Surrogate-model predictions

Calculations on a CdCl2(0001) (R-3m)/Li2S(111) (Fm-3m) junction with ML-predicted r²SCAN+rVV10 yield a work of separation of 0.31 J/m2. Calculations on P63/mmc Lu(10-11) on I-42m Cu2ZnGeSe4(101) with ML-predicted r²SCAN+rVV10 (remark: this method failed a lab check: work of separation) yield a work of separation of 3.23 J/m2. Calculations on Pd(001) on ZnGa2O4(001) (spinel structure) with ML-predicted r²SCAN+rVV10 (remark: this method failed a lab check: a work of adhesion's change between two substrates) yield a work of separation of 1.45 J/m2. With ML-predicted r²SCAN+rVV10, we obtain for Na(110) on O-ended PtCoO2(01−11) (delafossite structure) (remark: this method has passed no lab check, and failed one on pairs that react) a work of separation of 1.83 J/m2. With ML-predicted r²SCAN+rVV10, we obtain for a PrH2(111) (Fm-3m)/ScPO4(100) (I4_1/amd) junction (remark: this method failed a lab check: work of separation) a work of separation of 0.95 J/m2. Calculations on a Si(111) (Fd-3m)/Ca2GeO4(100) (Pnma) junction with ML-predicted r²SCAN+rVV10 yield a work of separation of 1.07 J/m2. With ML-predicted r²SCAN+rVV10, we obtain for a Mo3B2(110) (P4/mbm)/CoSi(100) (P2_13) junction a work of separation of 4.68 J/m2. With ML-predicted r²SCAN+rVV10, we obtain for a GaAs(110) (F-43m)/AlGaAs2(100) (P-4m2) [zincblende (110)] junction a work of separation of 1.87 J/m2. With ML-predicted r²SCAN+rVV10, we obtain for an Ir(111) (Fm-3m)/TiSe(10-10) (P6_3/mmc) junction a work of separation of 3.11 J/m2. Calculations on a PdGa(111) (P2_13)/W(100) (Pm-3n) junction with ML-predicted r²SCAN+rVV10 yield a work of separation of 4.37 J/m2. With ML-predicted r²SCAN+rVV10, we obtain for a LiPd(0001) (P-6m2)/Pd3Sn(111) (Pm-3m) junction a work of separation of 2.85 J/m2. Calculations on an YNi2(100) (Fd-3m)/Sc2O3(100) (Ia-3) junction with ML-predicted r²SCAN+rVV10 (remark: this method failed a lab check: work of separation) yield a work of separation of 2.54 J/m2. Calculations on a TiGa3(112) (I4/mmm)/NdS2(100) (P2_1/c) junction with ML-predicted r²SCAN+rVV10 (remark: this method failed a lab check: work of separation) yield a work of separation of 1.13 J/m2. With ML-predicted r²SCAN+rVV10, we obtain for a PdCu3(100) (Pm-3m)/Au(100) (Fm-3m) junction a work of separation of 3.2 J/m2. With ML-predicted r²SCAN+rVV10, we obtain for an InTe(100) (Fm-3m)/CuGaS2(110) (I-42d) junction (remark: this method failed a lab check: work of separation) a work of separation of 0.5 J/m2. Calculations on a HfB12(111) (Fm-3m)/LaAlO3(10-11) (R-3c) junction with ML-predicted r²SCAN+rVV10 (remark: this method failed a lab check: work of separation) yield a work of separation of 1.59 J/m2.